MoS4 [P1, #1]; ML-r2SCAN+rVV10; ΔE_f: -0.5 eV atom⁻¹
HfMg3Zr3 [P6_3/m, #176]; ML-r2SCAN; ΔE_f: 0.0 eV atom⁻¹
ClEuNiO6 [P3m1, #156]; ML-r2SCAN; ΔE_f: -1.2 eV atom⁻¹
RuSSe2Y4 [P2/m, #10]; ML-r2SCAN+rVV10; ΔE_f: -1.7 eV atom⁻¹
MnMgSe4 [C2/m]; ML-r2SCAN+rVV10; ΔE_f: -0.7 eV atom⁻¹
Zr6Pd2Ag [I4/mmm]; ML-r2SCAN; ΔE_f: -0.3 eV atom⁻¹
Rb6NaLiAm4Cl18 [P4/nmm]; ML-r2SCAN+U+rVV10; ΔE_f: -2.3 eV atom⁻¹
ScYAl2O6 [P-1]; ML-r2SCAN; ΔE_f: -3.6 eV atom⁻¹
B4TaV4W2 [P-43m, #215]; ML-PBEsol; ΔE_f: -0.6 eV atom⁻¹
Ba3CeCr2O9 [C2, #5]; ML-r2SCAN+U; ΔE_f: -2.9 eV atom⁻¹
Cl6In2NaY [I-4m2, #119]; ML-r2SCAN+rVV10; ΔE_f: -1.9 eV atom⁻¹
AlAu6Hf [Cmmm, #65]; ML-r2SCAN; ΔE_f: -0.3 eV atom⁻¹
Ag9In6La8Ni2Si [P2/m, #10]; ML-r2SCAN; ΔE_f: -0.5 eV atom⁻¹
GaHfN6Ta2Zr2 [P-3m1, #164]; ML-r2SCAN+rVV10; ΔE_f: -1.5 eV atom⁻¹
CaSbY [I4/mmm, #139]; ML-r2SCAN+rVV10; ΔE_f: -1.0 eV atom⁻¹
V8MoPt6W [Pmmm]; ML-r2SCAN; ΔE_f: -0.5 eV atom⁻¹